Properties predicted by machine learning for real and hypothetical materials (not calculations).

[ML-DFT-r2SCAN] Ho₂Hg₃Mg₆ intermetallic in C2/m, monoclinic: bulk resistivity at room temperature = 28.9 micro-ohm cm
[ML-r2SCAN+rVV10 with HSE06 band edges] YSi(010) (Cmcm) on an AlAs(110) (F4̄3m) substrate (remark: this method failed a lab check): n-type barrier height = 0.92 eV
[ML-r2SCAN+rVV10 with HSE06 band edges] F-43m ZnS(110) on R-3m LaSb5O12(10-14): VBO (film relative to the substrate) = 1.60 eV
[ML-r2SCAN+rVV10] CrUP₂S₉ in P2₁, monoclinic: electron band mass = 19.0 m0